| Formula | Symmetry | Method | Result |
|---|---|---|---|
| Ta2FeMo3W | Pm | ML-r²SCAN | average interband ε₂ between 800 and 2500 nm 56.3 |
| Ti9Hg3PdCl3 | C2/m | ML-r2SCAN+U+rVV10 | single-crystal elastic constant C33 151 GPa |
| Ag6TaVS8 | P-4m2 | ML-r2SCAN with spin–orbit coupling | valence-band spin splitting Δv 0.00 meV |
| Ti2MnGe2 | P4/mbm | ML-r²SCAN | DOS at the Fermi level 0.534 per eV per atom |
| Ba3Np2Mn3Nb3O19 | P321 | ML-r2SCAN+U shifted to the HSE06 gap | optical absorption edge at 1 μm⁻¹ (direct transitions only) 2.37 eV |
| ordered CaNi2Sn0.5Ge1.5 | P-4m2 | ML-r²SCAN | magnetization M 0.001 μ_B/atom |
| CaZrPt4Al2 | P-6m2 | ML-r²SCAN | R at the reflectance dip 41.2 % |
| body-centered cubic Ta(110)/layered perovskite Ca3Ti2O7(100) | - | ML-r2SCAN+rVV10 | d_min (film–substrate) 2.01 angstrom |